Estimates, from a fitted model

Columns: ML-estimated modulus of compression [GPa]; ML-estimated Hill shear modulus [GPa]
CoPd2 | 180, 64
cubic Cs2SnF6 (Fm-3m) | 17, 9
InAs0.4N0.6 | 90, 38
In2GeS (I-42d) | 54, 21
Hf0.4Zr0.6GeO4 | 240, 100
P2BaO4 | 34, 19
Rb2Ba(CO3)2 | 35, 13
HPt | 210, 51
Lu0.8Li0.2 | 43, 22
Y2BeSe4 | 61, 26
AgSe4Pd | 43, 17
Fe2Pt2O7 | 230, 90
BiTe3Zn | 32, 16
MnFePbO4 | 74, 35
NdLaFe2 | 53, 19
Tb2Zr2O7 | 170, 90
Fe1.94Mg0.06SiO4 | 140, 52
MgTiSe3 (R-3c) | 61, 30
ScB4Pd3 | 200, 80
Cd4SnS6 | 51, 21
YAsS4 | 44, 19
MgP2O4 | 52, 33
Ca0.931Mg2.061Al0.0072Pt0.0008 | 32, 21
AuPTe | 43, 22